KHg(OCN)3 [P-1] / ML-r²SCAN / estimated band gap Eg 3.46 eV